Machine-learning estimates, not calculations

compound; symmetry; case; functional; remark; result
bixbyite In2O3; Ia-3; Ca on In's site next to S on O's site; surrogate HSE06; -; binding energy (positive if they attract) (Ca_In(-1) + S_O(+2) → Ca_In–S_O(+1)) 1.18 eV
Al2O3; R-3c; sulfur migration by the interstitial mechanism, corundum, charge 0; ML-predicted r2SCAN; -; migration barrier 1.37 eV
cubic BN; -; Si at a site normally held by B and a single C atom replacing N side by side; ML-predicted HSE06; shallow levels aren't counted; transition level below conduction band (+1/0) 5.53 eV
Hf0.5Zr0.5O2 in hafnia's polar orthorhombic form, with Hf and Zr in alternate (001) planes; -; Al on Hf's site next to Be on Zr's site; ML-HSE06; -; equilibrium binding energy at the conduction band's bottom 0.04 eV
diamond cubic Si; Fd-3m; Pt on the Si sublattice adjacent to the Mn interstitial; ML-predicted HSE06; -; binding energy (positive if they attract) (Fermi level at the valence band's top) 0.46 eV
GaSb; -; Ta interstitial carrying total charge 0, zinc-blende; ML-r2SCAN; -; migration barrier 1.3 eV
wurtzite BeO; P63mc; Ni interstitial beside a Cu interstitial; estimated HSE06; shallow levels aren't counted; transition level above valence band (+2/+1) 3.87 eV
monoclinic HfO2; -; substitutional Cd on the Hf site in the first coordination shell of La at a site normally held by Hf; surrogate HSE06; shallow levels aren't counted; +1/0 level, VBM-referenced 0.26 eV
3C-SiC; -; one Cu atom in an interstitial position in the first coordination shell of a vacancy on the Si sublattice; ML-HSE06; shallow levels aren't counted; location of ε(+1/0) above the valence band edge 0.28 eV
monoclinic ZrO2; -; Ti substituting for Zr adjacent to S at a site normally held by O; ML-predicted HSE06; -; stabilization energy of the pair in S_O(+4) + Ti_Zr(0) → S_O–Ti_Zr(+4) 1.25 eV
ZrSiO4; -; interstitial Sb carrying total charge -1, zircon-type; ML-HSE06; -; migration barrier 0.53 eV
wurtzite GaN; -; Y-on-Ga substitution next to Cd on the Ga sublattice; estimated HSE06; -; complex binding energy, Cd_Ga(-1) + Y_Ga(0) → Cd_Ga–Y_Ga(-1) 0.01 eV